compound, space group, system, method, remark, result
Mg3Zr4Ga4W9, #139, -, ML-r2SCAN meta-GGA, -, "ε″ (interband, 3 eV) 19.8"
La3CuPt2Zn3, P-62m, -, ML-r2SCAN meta-GGA, -, "abs. cross section per particle volume (small sphere in water, 400–700 nm) 21.1 μm²/μm³"
Na3La2AcSe6, #12, -, ML-r2SCAN + SOC, -, valence-band spin splitting Δv 0.00 meV
ZrLa4Au4, #139, -, ML-r2SCAN meta-GGA, -, Fermi-level density of states 0.95 per eV per atom
RbNiF3, P63/mmc, at 300 K, ML-r2SCAN meta-GGA, -, median group velocity of heat-carrying phonons 2.45 km s⁻¹
Ti3ErC, #63, -, ML-r2SCAN meta-GGA, -, TD 395 K
SrSc2Bi2O, P4/mmm, -, ML-r2SCAN+rVV10, -, elastic tensor component C11 137 GPa
Ca8P16Pd12AuN3, #47, -, ML-r2SCAN meta-GGA, -, 633 nm reflectance 42.2 %
Ti3Au, #223, -, ML-r2SCAN meta-GGA, -, vibrational free energy at 100 K 30.1 meV per atom
GaSiTe3, #148, T = 300 K, ML-r2SCAN+rVV10, -, c-axis lattice thermal conductivity 0.63 W/mK
Mg4Np2Ti5O20, #1, -, ML-r2SCAN meta-GGA, -, formation enthalpy with spin-orbit coupling -3.20 eV/atom
Rb2Te2, #55, -, ML-r2SCAN+rVV10, -, specific heat cv at 298 K 0.228 J/(g K)
Y4PN, R3c, -, ML-r2SCAN+rVV10, -, 633 nm reflectance 39.0 %
Ca2PoI2, #164, -, ML-r2SCAN+rVV10, -, electron effective mass in the ab plane 0.42 m0
Sc3Ni4Zn2, #12, -, ML-r2SCAN meta-GGA, -, "ε″ (interband, 0.75 eV) 46.8"
V-ended SrVO3 (001) (cubic perovskite type)–Ru (0001) interface, -, -, ML-r2SCAN+rVV10, this method failed a lab check, contact angle (CA) 107 deg